Machine-learning estimates for real and hypothetical materials (not first-principles results).

With ML-r2SCAN+rVV10, we obtain for C₁₁H₁₂Cl₂N₆O (P-1) a hole mass of 8.6 m_e.
With ML-r2SCAN+rVV10, we obtain for Ba₂CaB₂S₆ (C2/m) a hole mass of 0.85 m_e.
Calculations on CsCdPdF₅ (Imma) with ML-r²SCAN yield a hole mass of 1.23 m_e.
With ML-r²SCAN, we obtain for Ca₅Sn₂P₆ (P-1) a hole mass of 0.64 m_e.
Calculations on Bi3SCl7 (P3m1) with ML-r2SCAN+rVV10 yield a hole mass of 4.7 m_e.
With ML-r2SCAN+rVV10, we obtain for AgBe₂AlTe₄ (I-4) a hole mass of 0.53 m_e.
Calculations on K₄Ni₂BrCl₃F₄ (Fm-3) with ML-r2SCAN+rVV10 yield a hole mass of 5.2 m_e.
With ML-r²SCAN, we obtain for VON (P2₁/m) a hole mass of 1.02 m_e.
With ML-r2SCAN+rVV10, we obtain for Rb₉TaNb₂S₁₂ (Imm2) a hole mass of 6.6 m_e.
Calculations on CsPuS₂ (R-3m) with ML-r²SCAN yield a hole mass of 1.59 m_e.
Calculations on ZnMn₂F₆ (Pnnm) with ML-r2SCAN+U yield a hole mass of 10.7 m_e.
With ML-r2SCAN+rVV10, we obtain for C₃H₃O₃N₂Br (Cm) a hole mass of 5.4 m_e.
Calculations on ReTeBr2 (P-1) with ML-r2SCAN+rVV10 yield a hole mass of 2.30 m_e.
Calculations on RbMgCrF6 (P312) with ML-r2SCAN+U yield a hole mass of 43 m_e.
With ML-r²SCAN, we obtain for NaAl(CO3)2 (R-3) a hole mass of 6.3 m_e.
Calculations on AcSc(LaO₃)₂ (R-3) with ML-r²SCAN yield a hole mass of 1.60 m_e.
With ML-r²SCAN, we obtain for AgBiTi2O6 (R3) a hole mass of 5.2 m_e.
Calculations on CsPb2LaSe4 (P2/m) with ML-r2SCAN+rVV10 yield a hole mass of 0.54 m_e.
With ML-r2SCAN+rVV10, we obtain for RbHgTlTe (F-43m) a hole mass of 0.66 m_e.
Calculations on MgCdSiGeP4 (Ibam) with ML-HSE06 with spin-orbit coupling where it matters, averaged at 300 K, over all directions yield a mean hole mass in HSE06 of 0.57 mₑ.
With ML-r²SCAN, we obtain for Ba₈Zr₅W₂O₂₄ (Cmmm) a hole mass of 3.07 m_e.
With ML-r2SCAN+rVV10, we obtain for Ca₂SnOS₃ (Ama2) a hole mass of 1.38 m_e.
With ML-HSE06 with spin-orbit coupling where it matters, averaged at 300 K, over all directions, we obtain for W3Te2Se4 (Cm) (carriers: holes) a mean hole mass in HSE06 of 0.76 mₑ.
Calculations on MgScInSe₄ (Imma) with ML-r2SCAN+rVV10 yield a hole mass of 0.84 m_e.
With ML-r2SCAN+rVV10, we obtain for C₈H₇BaNO₅ (P-1) a hole mass of 11.2 m_e.
With ML-r²SCAN, we obtain for Na₁₅CuMo₈O₃₂ (R-3m) a hole mass of 40 m_e.
Calculations on ordered Cs₂Te₀.₅S₀.₅ (P4/mmm) with ML-r2SCAN+rVV10 yield a hole mass of 3.3 m_e.
Calculations on Zn₂Cu₂Hg₃BO₁₂ (P-1) with ML-r2SCAN+U yield a hole mass of 4.5 m_e.
Calculations on ordered Rb₀.₅Cs₀.₅F (R-3m) with ML-r²SCAN yield a hole mass of 4.2 m_e.
With ML-r2SCAN+U, we obtain for BaPr₂CuO₅ (Immm) a hole mass of 2.46 m_e.
Calculations on Sr2MnSnO6 (Fm-3m) with ML-r2SCAN+U yield a hole mass of 1.73 m_e.
With ML-r²SCAN, we obtain for SrCa2MoN4 (Pbca) a hole mass of 7.2 m_e.